# Approximate values from a learned model for possibly hypothetical materials

At the ML-r2SCAN+rVV10 level, La14CSb8O7 (P4bm) shows a shear modulus of 33.0 GPa.

At the ML-r2SCAN level, AcBa2TeO6 (Fm-3m) shows a shear modulus of 44.0 GPa.